BiGd3O6 (Cmc2_1, #36), 300 K
functional: ML-r2SCAN+U
isotopically pure lattice thermal conductivity: 2.27 W/m·K

InxGa1−xP (x = 0.0625)–InP heterointerface on AlAs0.75Sb0.25(001)
functional: ML-HSE06 + SOC
remark: this method failed a lab check
barrier height for electrons going from In0.0625Ga0.9375P to InP: -0.12 eV

Ni9PPa2 (Pmmm, #47)
functional: ML-DFT-r2SCAN
predicted E_gap: 0.00 eV

ullmannite (nickel antimonide sulfide), Ni–Sb antisite pair, charge: 0
functional: ML-DFT-r2SCAN
site-exchange energy for two neighboring atoms: 3.66 eV

amorphous Hf79Y13Ti8 oxide
functional: ML-r2SCAN+rVV10
remark: a learned potential made the glass
Young modulus: 144 GPa

Cu2GeSe3 (Cmc21), (010) surface
functional: ML-DFT-r2SCAN
specific surface energy: 0.30 J/m2

Cu4Fe2Hf3 (P-62m, #189)
functional: ML-DFT-r2SCAN
intrinsic resistivity at 300 K: 49 uOhm cm

K2Se3Sn2 (R-3m, #166), (0001)-oriented surface
functional: ML-DFT-r2SCAN
valence band maximum below the vacuum level: 2.88 eV